Surrogate-model predictions

| Formula | Method | Work of separation per unit area [J/m²] |
|---|---|---|
| orthorhombic Nb5B6(010) on a cubic LuPd(110) substrate | ML-predicted r²SCAN+rVV10 | 3.4 |
| hexagonal Mo2GaC(10-10) on a hexagonal Ti2AlN(10-10) substrate | ML-predicted r²SCAN+rVV10 | 4.2 |